At room temperature the ML-estimated Debye temperature of Er₃ZrMn₇ is approximately 331 K.
At room temperature the ML-estimated Debye temperature of LaNi₂P₀.₃Ge₁.₇ is approximately 329 K.
At room temperature the ML-estimated Debye temperature of MoRh₄ (Fm3̄m) is approximately 444 K.
At room temperature the ML-estimated Debye temperature of Mn₃O is approximately 447 K.
At room temperature the ML-estimated Debye temperature of TaAs₁₂ is approximately 323 K.
At room temperature the ML-estimated Debye temperature of GdAgSn is approximately 239 K.